Output of a DFT surrogate (not simulated directly).

With ML-r²SCAN, we obtain for Ca2Ga3Sn (Pmm2) a transverse sound speed of 2.78 km/s.

Calculations on Ba$_{10}$Al$_2$ClF$_{25}$ (Fd-3m) with ML-HSE yield a predicted band gap with spin-orbit coupling of 8.14 eV.

Calculations on LiRh$_3$O$_4$ (Pm-3n) with ML-r²SCAN yield a bulk over shear modulus of 3.20.

With ML-r²SCAN, we obtain for CdGa$_4$P$_4$S (R3m) an isochoric specific heat at 298 K of 0.404 J/(g K).

Calculations on Ge$_3$Mn (Immm) with ML-r²SCAN yield an interband ε2 (1.5 eV) of 27.8.

With ML-r2SCAN+SOC, we obtain for C$_4$H$_7$ON (P-1) a conduction spin splitting of 0.0 meV.

Calculations on Ir$_5$Pt$_3$ (Cmmm) with ML-r²SCAN yield a mean interband ε2 from 800 to 2500 nm of 80.8.

With ML-r2SCAN+rVV10 shifted to the HSE06 gap, we obtain for InSCl (P2$_1$/c) a refractive index at long wavelengths of 2.14.

Calculations on CaMoON$_2$ (Pmc2$_1$) with ML-r2SCAN+SOC yield a conduction spin splitting of 8.9 meV.

With ML-r2SCAN+U+rVV10 shifted to the HSE06 gap, we obtain for Fr$_4$MnCl$_6$ (R-3c) a birefringence at 589 nm of 0.0067.

With ML-r2SCAN+U, we obtain for Ca2Mg2FeF11 (P32) a distance to the next valence band of its spin of 0.002 eV.

With ML-r2SCAN+rVV10, we obtain for C$_{22}$H$_{26}$CuF$_6$As$_6$O$_2$Si (P-1) an electron density of states mass of 7.7 m_e.